# ML estimates for materials that may not exist

ML-r²SCAN run on In2Ag3As5Se12 (R-3) finished: total (electronic + ionic) dielectric constant = 16.8
ML-r²SCAN run on Ag1 Gd1 O2 (P63/mmc) finished: total (electronic + ionic) dielectric constant = 11.0
ML-r2SCAN and r2SCAN+rVV10 run on Ga4 Se5 (Pna21) finished: total (electronic + ionic) dielectric constant = 10.7
ML-r²SCAN run on Au1 K1 (Pm-3m) finished: total (electronic + ionic) dielectric constant = 10.7